Throughout this document, values are a machine-learned model's estimates of what the named functional would produce, not calculations or measurements. Some random noise has been added.

In this work, the bulk-to-interface segregation energy for a single Zn interstitial in the interfacial region of PtGa2 (fluorite type)/Si(111) (remark: an idealized interface) at the estimated r2SCAN level is about -1.8 eV.
According to estimated HSE06, the neutral-state binding energy for the C_Y substitutional defect next to Bi on the O sublattice in bixbyite Y2O3 equals about 5.8 eV.
In the estimated r2SCAN description of interstitial Au at the junction of Ta and Si(110) (remark: an idealized interface), the interface segregation energy (lowest-energy interface site minus semiconductor bulk site) is -2.86 eV.
We consider one Au atom in an interstitial position at the interface that Ge(001) forms with amorphous HfO2 (remark: an idealized interface; a learned potential made the glass), for which the estimated r2SCAN interface segregation energy is -1.61 eV.
Result for an interstitial Pd atom at the NiZn (relaxed from COD 1538139)/Si(001) interface (remark: an idealized interface), estimated r2SCAN level, bulk-to-interface segregation energy: -1.4 eV.
For a vacancy whose nearest neighbours include one In in germanium with an interstitial Pd atom attached (remark: all defects neutral), the stepwise interstitial binding energy at the estimated HSE06 level of theory is 2.79 eV.
The estimated HSE06 functional places the binding energy (neutral pair relative to its separate neutral parts, positive if bound) for a complex of Ta substituting for Si and Mg on the Ge sublattice at nearest-neighbour separation in SiGe (F-43m) at 2.7 eV.
With estimated r2SCAN+rVV10, the separation energy per unit area (after relaxation, impurity kept on the side that minimizes the energy) for In(101) bonded to rock salt-type LiF(001) with S impurities at 5.4e14 cm⁻² in between (remark: this method failed a lab check: a work of adhesion's change between two substrates) is about 0.3 J/m2.
We consider the Fe(110)/La-ended La2SiO5(010) (X1 oxyorthosilicate structure) interface after the addition of N at an areal density of 8.1 nm^-2 (remark: not checked against measurements), for which the estimated r2SCAN work of separation after relaxation is 1.4 J/m².
The short answer is that the estimated r2SCAN relaxed separation work (lower of the values for leaving the impurity on the film or on the substrate) for the interface between TiN(001) and B-ended Ta2B(001) (CuAl2 structure) containing H at a dose of 9.7e14 cm^-2 (remark: not checked against measurements) is 0.95 J/m².
Estimated HSE06 puts the pair binding energy for the N_i defect and the Sc interstitial in adjacent positions in the Si (Fd-3m) lattice (remark: all defects neutral) at 2.5 eV.
Q: What is the estimated HSE06 defect binding energy (pair and separate parts all uncharged, positive means bound) for the V_S defect and the Cl adatom in adjacent positions in the monolayer WS2 lattice? A: about 3.5 eV.
Based on estimated HSE06, the pair binding energy for a complex of Zn at a site normally held by Si and a substitutional Ca atom at nearest-neighbour separation in Si (remark: all defects neutral) is estimated at 1.81 eV.
Estimated HSE06 | the 1NN complex of a single Sb atom replacing Si with an extra Zr atom between lattice sites in SiGe, ordered as zinc blende (the real alloy is random) (remark: all defects neutral) | pairwise binding energy | 0.4 eV
As for interstitial W as a nearest neighbour of the vanadium interstitial in zinc-blende GaP, the neutral-pair binding energy (positive when the pair is more stable than its separate neutral parts) with estimated HSE06 comes out at 1.5 eV.
Estimated HSE06 predicts the binding energy (neutral pair relative to its separate neutral parts, positive if bound) for the nearest-neighbour pair of the Hf interstitial and Nb occupying one Ge site in germanium to be 1.9 eV.
Our estimated r2SCAN estimate of the work of separation for the interface between W(110) and WC-ended W2C(110) (ζ-Fe2N structure) containing a sheet density of 8.8e14 Al atoms per cm² (remark: not checked against measurements) is about 3.0 J/m2.
We report the estimated HSE06 pair binding energy (neutral charge states, negative if unbound) for the first-neighbour pair formed by an interstitial vanadium atom and a single Ge atom replacing Si in 4H-SiC as 1.0 eV.
